Rough figures, taken from calculations and perturbed at random.

For reference, the approximate r2SCAN+rVV10 with HSE06 band edges electron barrier from the lower sheet into the upper for the 2D heterostructure Mo0.75W0.25S2/WTeSe is about -0.11 eV.
With exchange and correlation described by approximate r2SCAN+rVV10 with HSE06 band edges, the electron barrier from the lower sheet into the upper for the 2D heterostructure BiI3/BiClTe is 0.34 eV.
For reference, the approximate r2SCAN+rVV10 with HSE06 band edges electron barrier from the lower sheet into the upper for the 2D heterostructure GaSe/SnSe2 is 1.1 eV.
For the 2D heterostructure Sb2Te3/WSi2N4, the electron barrier from the lower sheet into the upper expected from approximate r2SCAN+rVV10 with HSE06 band edges is -0.92 eV.
For the 2D heterostructure Mo0.5W0.5Te2/WS2, approximate r2SCAN+rVV10 with HSE06 band edges gives the electron barrier from the lower sheet into the upper as about 0.4 eV.
As for the 2D heterostructure WSe2/GeH, the electron barrier from the lower sheet into the upper with approximate r2SCAN+rVV10 with HSE06 band edges comes out at -0.39 eV.
For the 2D heterostructure BiClTe/In2Se3-tet, we find the approximate r2SCAN+rVV10 with HSE06 band edges electron barrier from the lower sheet into the upper to be -1.0 eV.
Note on the 2D heterostructure ZrSe3/ZrSe2: electron barrier from the lower sheet into the upper with approximate r2SCAN+rVV10 with HSE06 band edges is -0.31 eV.
For a system consisting of the 2D heterostructure PtS2/WSeTe, the approximate r2SCAN+rVV10 with HSE06 band edges electron barrier from the lower sheet into the upper is -1.1 eV.
This section concerns the 2D heterostructure LaOBr/Bi2Se3, whose electron barrier from the lower sheet into the upper in approximate r2SCAN+rVV10 with HSE06 band edges is 2.8 eV.
Next is LaOCl on ZrS2, where approximate r2SCAN+rVV10 with HSE06 band edges puts the electron barrier from the lower sheet into the upper at about 2.72 eV.
